Predictions of a model fitted to DFT for possibly hypothetical materials (not first-principles results):

[ML-r2SCAN meta-GGA] C9H11N3O4 [P21]: electronic polarisability = 22 Å³ per formula unit
[ML-r2SCAN meta-GGA] Be2Cd2MgSe5 [P3m1]: electronic polarisability = 33 Å³ per formula unit